Properties predicted by machine learning for known or invented materials (not calculations).

1. interface of AlₓGa₁₋ₓN (x = 0.1875) with In₀.₁₂₅Al₀.₃₁₂₅Ga₀.₅₆₂₅N (substrate: Al₀.₂₅Ga₀.₇₅N(0001)): ML-HSE06+SOC (remark: this method failed a lab check) hole barrier from the first layer into the second -0.1 eV
2. ordered Cs₀.₅K₀.₅CaSb [#99]: ML-r2SCAN+rVV10 mean electron effective mass 0.6 m_e
3. AlFe₂As₆Pt₁₈ [#131]: ML-r²SCAN formation energy -0.3 eV/atom
4. YBiO₂Se [#11]: ML-r²SCAN mean electron effective mass 0.7 m_e
5. interface of InₓGa₁₋ₓAs (x = 0.25) with AlAs₁₋ₓPₓ (x = 0.0625) (substrate: GaAs(110)): ML-HSE06+SOC (remark: this method failed a lab check) electron barrier from the first layer into the second 0.3 eV
6. Ga₃SbO₆F₂ [#65]: ML-r²SCAN electronic permittivity 3.5
7. NaSbI₄ [#13]: ML-r2SCAN+rVV10 mean electron effective mass 0.7 m_e
8. TlTc(SO₄)₂ (101̄4) [#148], from the bulk band edges: ML-HSE06 ionization energy 7.2 eV